Rough figures, taken from calculations and perturbed at random

Formula, Symmetry, System, Functional, Transition level above valence band (+1/0) [eV]
β-Ga2O3, C2/m, N on O's site next to Si on Ga's site, approximate HSE06, 1.97